# Estimates from a network trained on simulations for real and hypothetical materials (not calculations)

ML-HSE06+SOC run on interface of In0.0625Ga0.9375Sb with InAs grown on In0.0625Ga0.9375Sb(001) (remark: this method failed a lab check) finished: hole barrier from the first layer into the second = 0.56 eV
ML-r2SCAN+rVV10 run on C8H20N14Co [P-1] finished: hole mass = 15.7 m_e
ML-DFT-r2SCAN run on Zn2VO3(NbO4) [Cm] (remark: without LO-TO splitting) finished: top optical phonon = 959 cm-1
ML-r2SCAN+rVV10 with HSE06 band edges run on BaO-terminated BaSnO3 (001)–K (110) interface finished: electron barrier = -0.61 eV
ML-r2SCAN+rVV10 run on MgO (001)–Sn (100) interface (remark: this method failed a lab check) finished: work of separation = 0.43 J/m²
ML-PBE0 run on monoclinic Rb3Sr2SbO6 [C2/m] (remark: without LO-TO splitting) finished: top optical phonon = 542 cm-1
ML-DFT-r2SCAN run on (105)-oriented tetragonal PrW2As2 surface [I4/mmm] finished: work function = 3.59 eV
ML-DFT-HSE06 run on monoclinic Cu3Bi4Te8 [P2/m] finished: predicted band gap = 0.00 eV
ML-DFT-r2SCAN run on monoclinic Na2CrSeSO6 [P2_1/c] finished: hole mass = 21.6 m_e
ML-DFT-HSE06 run on tetragonal KNaLaNbO5 [P4/nmm], Zr_La (remark: further charges may be stable) finished: transition level above valence band (+1/0) = 4.48 eV
ML-r2SCAN+rVV10 run on face-centered cubic Au (111) on top of orthorhombic FeSe2 (010), coincidence cell 2 (remark: this method failed a lab check) finished: work of separation = 1.19 J/m²
ML-DFT-PBEsol run on (11-23)-oriented rhombohedral La3MgNi2Sn2Rh8 surface [R-3m] finished: surface energy = 1.63 J/m2
ML-DFT-r2SCAN run on amorphous Zr12.3Hf8.7Si8Ge4.3O66.7 (remark: a learned potential made the glass) finished: static dielectric constant = 13.6
ML-r2SCAN with HSE06 band edges run on IrAs3 [Im-3], Sn on As's site (remark: further charges may be stable) finished: transition level above valence band (0/-1) = 0.00 eV
ML-DFT-r2SCAN run on triclinic MoTe [P-1] finished: plasma frequency = 1.32 eV
ML-r2SCAN+rVV10 run on amorphous Ti20.8Hf8.9Bi4.4O65.9 (remark: a learned potential made the glass) finished: Young's modulus = 118 GPa
ML-r2SCAN with HSE06 band edges run on SrBe2N2 [I4/mcm], O on N's site (remark: further charges may be stable) finished: transition level above valence band (+1/0) = 3.08 eV
an ML model of a dielectric-dependent hybrid+SOC run on BaSn0.25Ti0.75O3/CaSnO3 on La0.5Bi0.5GaO3(001) (remark: this method failed a lab check) finished: electron barrier from the first layer into the second = 0.92 eV
ML-DFT-r2SCAN run on Ba3AlO4 [I4/mcm] finished: predicted band gap = 0.00 eV
ML-r2SCAN with hybrid band edges run on amorphous Hf0.7Ti0.3O2/Si (remark: a learned potential made the glass; this method failed a lab check) finished: electron barrier = 0.80 eV
ML-DFT-HSE06 run on Ca3Zn2Ge4I18 [P-1] finished: predicted band gap = 3.00 eV
ML-r2SCAN+rVV10 with HSE06 band edges run on P6/mmm NbAu2(11-20) on Pnma Sr2Ge(001) (remark: this method failed a lab check) finished: electron barrier = 0.48 eV
ML-r2SCAN+rVV10 run on Cu4Te2Cl3F [P212121] finished: hole mass = 2.18 m_e
ML-r2SCAN+rVV10 run on amorphous La34.1W5.1O49.2N11.5 (remark: a learned potential made the glass) finished: Young's modulus = 74 GPa
ML-r2SCAN+rVV10 with HSE06 band edges run on orthorhombic Hf3AlN (010)/hexagonal CdS (10-10), coincidence cell 2 (remark: this method failed a lab check) finished: electron barrier = 0.07 eV
ML-DFT-HSE06 run on CaVSiO5 [P-31c], (10-12) surface, from the bulk band edges finished: ionization energy = 7.02 eV
ML-r2SCAN+rVV10 run on (11-20)-oriented hexagonal Dy3CuSnS7 surface [P6_3] (remark: 4f levels left out) finished: ionization energy = 4.81 eV
ML-DFT-r2SCAN run on zirconium-nickel-silicon glass (81 at.% Zr, 8 at.% Ni and 11 at.% Si) (remark: a learned potential made the glass) finished: formation energy = -0.19 eV/atom
ML-DFT-r2SCAN run on tetragonal K4IrO5 [I4] finished: hole mass = 33 m_e
ML-r2SCAN+rVV10 run on cubic V3Sb (111) on top of tetragonal CoPt (101) (remark: this method failed a lab check) finished: work of separation = 4.53 J/m²
an ML model of a dielectric-dependent hybrid+SOC run on interface of KTa0.5Sb0.5O3 with LaGaO3 grown on Sr0.5Pb0.5TiO3(001) (remark: this method failed a lab check) finished: hole barrier from the first layer into the second = -0.51 eV
ML-r2SCAN+rVV10 run on (001)-oriented tetragonal Na8Ga surface [I4/mmm] finished: work function = 2.70 eV